Si3Ge covered by a-Lu0.6Si0.4O1.46N0.16 / ML-r2SCAN with hybrid band edges (remark: a learned potential made the glass; this method failed a lab check) / conduction band offset of the insulator with respect to the semiconductor 2.30 eV
amorphous Ta0.9Be0.1O2.01N0.22 on monolayer WS2 / ML-r2SCAN with hybrid band edges (remark: a learned potential made the glass; this method failed a lab check) / conduction band offset of the insulator with respect to the semiconductor 0.58 eV
amorphous Hf0.9Sr0.1O1.9 on GaN / ML-r2SCAN with hybrid band edges (remark: a learned potential made the glass; this method failed a lab check) / conduction band offset of the insulator with respect to the semiconductor 1.97 eV
4H-SiC covered by a-Ga0.6Ta0.4O1.9 / ML-r2SCAN with hybrid band edges (remark: a learned potential made the glass; this method failed a lab check) / conduction band offset of the insulator with respect to the semiconductor 0.30 eV
Si3Ge covered by a-Y0.9Ge0.1O1.55 / ML-r2SCAN with hybrid band edges (remark: a learned potential made the glass; this method failed a lab check) / conduction band offset of the insulator with respect to the semiconductor 1.83 eV
germanium covered by a-AlScO3 / ML-r2SCAN with hybrid band edges (remark: a learned potential made the glass; this method failed a lab check) / conduction band offset of the insulator with respect to the semiconductor 2.88 eV
indium phosphide covered by a-Si0.7B0.3O1.85 / ML-r2SCAN with hybrid band edges (remark: a learned potential made the glass; this method failed a lab check) / conduction band offset of the insulator with respect to the semiconductor 4.71 eV
4H-SiC covered by a-La2Zr2O7 / ML-r2SCAN with hybrid band edges (remark: a learned potential made the glass; this method failed a lab check) / conduction band offset of the insulator with respect to the semiconductor 0.32 eV